Estimated by a model fitted to DFT

{"formula": "SnS2(0001) covered by La2BiO2(101)", "xc": "ML-estimated r²SCAN+rVV10", "remark": "this method failed a lab check: work of separation", "work of separation [J/m²]": 0.97}
{"formula": "Fm-3m Rh(100) on Fd-3m Si(110)", "xc": "ML-estimated r²SCAN+rVV10", "remark": "this method failed a lab check: work of separation", "work of separation [J/m²]": 5.38}
{"formula": "AlNbO4(20-1) covered by NiSb2(010)", "xc": "ML-estimated r²SCAN+rVV10", "remark": "this method failed a lab check: work of separation", "work of separation [J/m²]": 0.33}
{"formula": "Pnma Ni2Ge(101) on Fm-3m Mg2Si(111)", "xc": "ML-estimated r²SCAN+rVV10", "remark": "this method failed a lab check: work of separation", "work of separation [J/m²]": 1.91}